Machine-learning estimates, not calculations

* monoclinic HfO2 in P21/c, complex of one N atom in place of a host O atom and interstitial N at nearest-neighbour separation: surrogate HSE06 (remark: shallow levels aren't counted) ε(0/-2) referenced to the valence band edge 3.35 eV